amorphous titanium-hafnium (84 at.% Ti and 16 at.% Hf) by ML-DFT (r2SCAN) (remark: a learned potential made the glass) -> formation energy 0.11 eV/atom
Zn$_{5}$Nd$_{2}$As$_{2}$P$_{2}$S$_{12}$(0 1 1) surface [Amm2] by an ML model of the study of adsorption in HSE06 (starting from r2SCAN's structures) -> adsorption energy of H2O by HSE06 -0.94 eV